Output of a DFT surrogate for known or invented materials (not first-principles results).

Calculations on HfZrO4/single-layer MoS2 with ML-r²SCAN with hybrid band edges (remark: a learned potential made the glass; this method failed a lab check) yield a conduction-band offset ΔE_c (HfZrO4 minus MoS2) of 2.06 eV.
Calculations on CsSrGaF6 [P312] with ML-r2SCAN yield an electron effective mass m* of 0.59 mₑ.
Calculations on an amorphous SiO2/HfO2 gate stack with 75% Bi–25% Gd oxide dipole layer with ML-r2SCAN (remark: a learned potential made the glass; this method failed a lab check; the HfO2 is largely crystalline) yield a shift in threshold voltage of -0.667 V.
With ML-r²SCAN+rVV10, we obtain for a neutral Nb vacancy in Nb2Se [P4/nmm] (Nb-rich) a defect formation enthalpy ΔH_f of 1.23 eV.
Calculations on the (100) surface of Sr4Zr3Ti3O16 [Pnma] with ML-r2SCAN yield a surface energy σ of 1.24 J/m2.
Calculations on K3Sc3Cl4O13 [R3m] with ML-r2SCAN yield a shear modulus G of 25.2 GPa.
With ML-r²SCAN on a learned potential's paths, we obtain for vacancy-mediated Co self-diffusion in ZrCo8C7 [R-3m] (path: the easiest) a migration barrier of 2.03 eV.
With ML-r²SCAN+rVV10, we obtain for single-layer BiOBr contacted by Tl (10-10) a work of separation without relaxation of 0.31 J/m2.
With ML-r2SCAN, we obtain for NaBiWMoO8 [I-4] an estimated electronic band gap of 3.08 eV.
With ML-r²SCAN+rVV10, we obtain for an AgGaS2 (110)/LiBr (110) stack (remark: this method failed a lab check) an interface separation energy of 0.52 J/m2.
With ML-r2SCAN, we obtain for Sr4ZnSi3 [Amm2] a shear modulus G of 28.9 GPa.
With ML-r2SCAN, we obtain for Ni12AlSi3 [P4/mmm] an estimated electronic band gap of 0.00 eV.
With ML-r2SCAN, we obtain for Na4Nb4Si3GeO20 [Amm2] an ion-clamped dielectric constant of 3.76.
Calculations on AgSnCl6 [C2/m] with ML-r²SCAN+rVV10 yield a shear modulus G of 7.4 GPa.
With ML-HSE06, we obtain for Li2CaSnS4 [I-42m] an ion-clamped dielectric constant of 4.63.
Calculations on orthorhombic perovskite scandium chromite(001) (from the bulk band edges) with ML-r²SCAN+U yield an ionization potential (IP) of 5.37 eV.